Rough figures, taken from calculations and perturbed at random

crystal, space group, case, method, migration barrier (within the (1 0 0) plane) [eV]
HfO2, P21/c, "fluorine migration by the vacancy mechanism, monoclinic, on O's site, paired with a vacancy of O, charge +1", approximate r2SCAN, 3.08